Surrogate-model predictions for materials that may not exist (not simulated directly)

According to ML-r²SCAN+rVV10 shifted to the HSE06 gap, ScTlSi2PtSe7 in P1, No. 1 has a direct absorption onset at α = 10 μm⁻¹ of 2.48 eV.

According to ML-r²SCAN+U shifted to the HSE06 gap, NaCeMnTeO6 in P-1, No. 2 has a direct absorption onset at α = 10 μm⁻¹ of 2.60 eV.

At the ML-r²SCAN shifted to the HSE06 gap level, Ba3CaY2Sb2O12 in C2/m shows a direct absorption onset at α = 10 μm⁻¹ of 6.43 eV.

According to ML-r²SCAN shifted to the HSE06 gap, Li4Sr(BO3)2 in P1, No. 1 has a direct absorption onset at α = 10 μm⁻¹ of 7.97 eV.

At the ML-r²SCAN shifted to the HSE06 gap level, CsVO(SO4)2 in P212121 shows a direct absorption onset at α = 10 μm⁻¹ of 3.39 eV.

According to ML-r²SCAN shifted to the HSE06 gap, Ra2AgClO6 in Fm-3m, No. 225 has a direct absorption onset at α = 10 μm⁻¹ of 3.02 eV.

At the ML-r²SCAN+rVV10 shifted to the HSE06 gap level, ZnLu2Te3Se in P1, No. 1 shows a direct absorption onset at α = 10 μm⁻¹ of 2.83 eV.

At the ML-r²SCAN+rVV10 shifted to the HSE06 gap level, C2H9N4Si4P in Cc shows a direct absorption onset at α = 10 μm⁻¹ of 5.41 eV.

According to ML-r²SCAN+rVV10 shifted to the HSE06 gap, K4CaBr6 in R-3c has a direct absorption onset at α = 10 μm⁻¹ of 6.38 eV.

According to ML-r²SCAN+U shifted to the HSE06 gap, Ca2CNb2O8 in C2/c, No. 15 has a direct absorption onset at α = 10 μm⁻¹ of 4.61 eV.

According to ML-r²SCAN+rVV10 shifted to the HSE06 gap, O32H28Cl2CuN4 in P-1, No. 2 has a direct absorption onset at α = 10 μm⁻¹ of 7.00 eV.

According to ML-r²SCAN shifted to the HSE06 gap, NaRb2YF6 in C2/m has a direct absorption onset at α = 10 μm⁻¹ of 9.79 eV.

According to ML-r²SCAN shifted to the HSE06 gap, Fr3Y(AsO4)2 in I-4, No. 82 has a direct absorption onset at α = 10 μm⁻¹ of 6.53 eV.

At the ML-r²SCAN+U shifted to the HSE06 gap level, Sr2MnO3(PO4) in Cm, No. 8 shows a direct absorption onset at α = 10 μm⁻¹ of 4.08 eV.

According to ML-r²SCAN+rVV10 shifted to the HSE06 gap, C19H15OAs in P-1, No. 2 has a direct absorption onset at α = 10 μm⁻¹ of 4.05 eV.

At the ML-r²SCAN shifted to the HSE06 gap level, Mg3HgS4 in P-43m, No. 215 shows a direct absorption onset at α = 10 μm⁻¹ of 3.87 eV.

According to ML-r²SCAN shifted to the HSE06 gap, MnSc2TiSe6 in R3, No. 146 has a direct absorption onset at α = 10 μm⁻¹ of 1.64 eV.

According to ML-r²SCAN+rVV10 shifted to the HSE06 gap, Ba3PtO2 in Immm, No. 71 has a direct absorption onset at α = 10 μm⁻¹ of 2.68 eV.

According to ML-r²SCAN shifted to the HSE06 gap, Ra2Ag2OsMgF14 in C2/c has a direct absorption onset at α = 10 μm⁻¹ of 2.06 eV.

At the ML-r²SCAN+U shifted to the HSE06 gap level, Sr6Ga5O15 in P1, No. 1 shows a direct absorption onset at α = 10 μm⁻¹ of 4.98 eV.

According to ML-r²SCAN+rVV10 shifted to the HSE06 gap, Cs2ThTe3 in C2/m has a direct absorption onset at α = 10 μm⁻¹ of 2.92 eV.

According to ML-r²SCAN+rVV10 shifted to the HSE06 gap, MgNb2F12 in C2/c, No. 15 has a direct absorption onset at α = 10 μm⁻¹ of 7.48 eV.

At the ML-r²SCAN+rVV10 shifted to the HSE06 gap level, CsK4BiB2Cl14 in P-1, No. 2 shows a direct absorption onset at α = 10 μm⁻¹ of 5.05 eV.

According to ML-r²SCAN+U shifted to the HSE06 gap, Y6CoTc2Te3O18 in P21/m has a direct absorption onset at α = 10 μm⁻¹ of 3.67 eV.